ML estimates (not first-principles results).

Compound  Space group  Functional  Result
Al2Zn6Co3Rh  P63  ML-DFT (r2SCAN)  bare plasma frequency ω_pl 2.7 eV
rhombohedral LaMg2Co9Ir2  R-3m  ML-DFT (r2SCAN)  bare plasma frequency ω_pl 3.2 eV
monoclinic Ba6IrGa  Pm  ML-DFT (r2SCAN)  bare plasma frequency ω_pl 1.3 eV
tetragonal Ti5Ge4Ni  P4/mmm  ML-DFT (r2SCAN)  bare plasma frequency ω_pl 3.4 eV
orthorhombic Ti3InP  Cmcm  ML-r2SCAN, from the Fermi surface  average unscreened plasma frequency 2.8 eV
Ba2Sr3Ca4Au3  Pnma  ML-DFT (r2SCAN)  bare plasma frequency ω_pl 1.7 eV
VFe64Si63  Pm-3m  ML-DFT (r2SCAN)  bare plasma frequency ω_pl 1.9 eV
cubic Y12Co6Te  Im-3  ML-DFT (r2SCAN)  bare plasma frequency ω_pl 1.3 eV
hexagonal Pt6Sn5B2  P-62m  ML-DFT (r2SCAN)  bare plasma frequency ω_pl 4.1 eV
V2Fe5SiNi4  P4mm  ML-DFT (r2SCAN)  bare plasma frequency ω_pl 2.9 eV
orthorhombic Ca33La4Ni4Ag11  Pmm2  ML-DFT (r2SCAN)  plasma energy ħω_p (r2SCAN) 1.7 eV
orthorhombic La3SiTc3Sn15  Pmmn  ML-DFT (r2SCAN)  bare plasma frequency ω_pl 2.0 eV
rhombohedral BaYGa3CuSb3Ru  R3m  ML-r2SCAN+rVV10  bare plasma frequency ω_pl 2.6 eV
SrTaFe5Si2Ru2  Cmmm  ML-r2SCAN, from the Fermi surface  average unscreened plasma frequency 2.5 eV
LaMgSn  Pnma  ML-DFT (r2SCAN)  bare plasma frequency ω_pl 2.2 eV
monoclinic Zr6Bi3PtAu13  Cm  ML-DFT (r2SCAN)  bare plasma frequency ω_pl 2.2 eV